Surrogate-model predictions

* cubic BaTe (100)/orthorhombic Sc2S3 (001) stack: ML-r2SCAN+rVV10 interfacial work of separation 0.8 J m⁻²
* tetragonal V3B2 (100)/rhombohedral CaSnF6 (01-12) stack: ML-r2SCAN+rVV10 (remark: this method failed a lab check: work of separation) interfacial work of separation 2.42 J m⁻²
* cubic ErAs (100)/cubic Ge (100) stack: ML-r2SCAN+rVV10 (remark: this method failed a lab check: work of separation) interfacial work of separation 1.37 J m⁻²
* tetragonal Nb5Ge3 (101)/cubic Al (111) stack: ML-r2SCAN+rVV10 interfacial work of separation 2.89 J m⁻²